# Machine-learning estimates for real and hypothetical materials (not calculations)

When LaSiCu4 (#71) is calculated with ML-r2SCAN, the ε_2^inter(1.5 eV) is 20.1.
When PtTa2Nb (#123) is calculated with ML-r2SCAN, the N(E_F) is 0.86 per eV per atom.
We ran ML-r²SCAN+rVV10 on Ba21P4S13O14 (#164) and found that its hole DOS effective mass is 5.0 m_0.
We ran ML-r2SCAN on ZnSi2 (#194) and found that its reflectance at 633 nm is 50.5 %.